# ML estimates for real and hypothetical materials

Ni6GeAs (space group P4/mmm)
functional: ML-DFT-r2SCAN
energy gain of the FM state over the most stable alternative spin configuration: 0 meV per magnetic atom

GdZr6GeTe3O24 (space group C2, monoclinic)
functional: ML-DFT-r2SCAN
energy gain of the FM state over the most stable alternative spin configuration: 0 meV per magnetic atom